Surrogate-model predictions

compound, symmetry, case, theory, remark, result
monoclinic HfO2, -, boron at a hafnium site paired with zirconium replacing a hafnium atom, estimated HSE06, -, binding energy (positive if they attract) (B_Hf(-3) + Zr_Hf(0) → B_Hf–Zr_Hf(-3)) 0.13 eV
4H-SiC, P63mc, Na substituting for Si paired with O at a C site, surrogate HSE06, shallow levels aren't counted, ε(0/-1) − E_V 1.28 eV